| Crystal | Space group | Functional | Maximum shear piezoelectric charge constant [pC/N] |
|---|---|---|---|
| Y₄AgBiTe₈ | No. 160 | ML-r²SCAN+rVV10 and r²SCAN | 6.1 |
| MgSnAs2 | I-42d | ML-r²SCAN+rVV10 and r²SCAN | 2.24 |